Values estimated by a neural network (not first-principles results):

[an ML model of a dielectric-dependent hybrid with spin–orbit coupling] junction between β-(AlxGa1−x)2O3 (x = 0.375) and β-AlGaO3 grown on β-Al0.5Ga1.5O3(−201) (remark: this method failed a lab check): conduction-band offset (β-AlGaO3 minus β-Al0.75Ga1.25O3) = 0.26 eV
[ML-DFT-r2SCAN] Ta4Nb3PtC6 (P-6m2): predicted bandgap = 0.00 eV